Estimated by a model fitted to DFT

## 4H-SiC, Mg at a Si site paired with Si in place of one C atom
ML-HSE06 results
remark: shallow levels aren't counted
energy of the 0/-1 transition above the valence band top: 1.39 eV